Properties predicted by machine learning.

Calculations on Cmc21 WP2(021) on Fd-3m Bi2Ru2O7(100) with ML-r²SCAN+rVV10 (remark: this method failed a lab check) yield a work of separation of 1.76 J/m².